Estimated by a model fitted to DFT

Q: What does ML-estimated HSE06 give for N substituting C and migrating via a C vacancy, q = 0 in SiC (3C)?
A: The migration energy is 3.83 eV.

Task: estimate the ML-estimated r2SCAN result for vacancy-assisted Ag on Al sites (with V_Al) in the -5 charge state in α-Al2O3.
Answer: long-range migration barrier 2.26 eV

Task: estimate the ML-predicted r2SCAN result for Fe(i) in the 0 charge state in ZnO (space group P63mc) (wurtzite).
Answer: migration barrier 0.71 eV

Q: What does surrogate r2SCAN give for substitutional Cu on the Hf sublattice diffusing with a Hf vacancy in charge state -6 in monoclinic HfO2?
A: The migration barrier is 2.23 eV.

Task: estimate the estimated r2SCAN result for Ag_int(+2) in La2O3 (hexagonal).
Answer: migration enthalpy 1.05 eV

Q: What does ML-predicted HSE06 give for diffusing Na interstitials in charge state +1 in monoclinic ZrO2?
A: The activation energy for migration is 2.29 eV.

Q: What does ML-predicted r2SCAN give for Co interstitial in the +2 charge state in anatase TiO2?
A: The migration barrier is 0.74 eV.

Q: What does surrogate r2SCAN give for Ni_Ga + V_Ga complex carrying total charge -3 in β-Ga2O3?
A: The kinetic barrier to long-range diffusion is 2.05 eV.